Estimates, from a fitted model

# ML-estimated Young modulus [GPa]; ML-estimated volume per atom V₀ [Å³]; ML-estimated bulk modulus K [GPa]; ML-estimated formation enthalpy [eV/atom]
TiS1.8Se0.2: 68, 19.41, 48.5, -1.4
K2CaO2: 64, 18.58, 49.9, -2.1
SmAs66: 67, 22.6, 38.6, -0.03
Hf3AlCN: 300, 14.57, 192, -1.2
GdSb12Ru4: 130, 23.2, 102, -0.35
Cu2Al0.05Ge0.95S3 [Imm2]: 77, 18.63, 72, -0.42
La3B5O12: 150, 11.43, 131, -3.3
Ti2AgC: 170, 14.03, 142, -0.56
Ti3Ge0.2Si0.8C2: 330, 12.04, 180, -0.9
Mo2Zr3: 110, 19.87, 137, -0.13
GeSiP2O: 71, 19.14, 38.5, -0.8
Zr2V8P9N7: 330, 11.81, 201, -0.9
Ta3.98Hf0.02C2.68: 410, 12.53, 301, -0.71
NbC0.9447W0.0193: 470, 11.08, 299, -0.72
Ni0.84Fe0.16: 220, 11.08, 184, -0.08
TiPd2: 150, 15.06, 167, -0.58
LaAl0.4Ni4.6 [P6/mmm]: 160, 14.57, 134, -0.31
TaNbCr1.84Mo0.16O8: 280, 10.93, 178, -2.7
ZrC0.7735Ge0.1365: 320, 14.34, 182, -1.0
TiMnPC: 290, 11.33, 180, -0.76
B7MnYb3: 250, 11.05, 156, -0.54
LiEuF4: 90, 12.19, 73, -3.9
Cr0.99Ga1.01O3: 280, 9.72, 220, -2.3
LiAlSe3Cl4O6: 31, 18.60, 18.9, -1.4